* ordered RuI0.5Cl2.5 (space group Pmmn): ML-r2SCAN meta-GGA spin-wave bandwidth 75 meV
* LaPdAs (space group P63/mmc): ML-r2SCAN meta-GGA minimum plasma energy ħω_p 0.7 eV